Calculated results with some random noise added

Calculations on the Zn_Al-H_i complex in α-Al2O3 with approximate HSE06 yield an energy released by the reaction Zn_Al(0) + H_i(+1) → Zn_Al–H_i(+1) of 0.11 eV.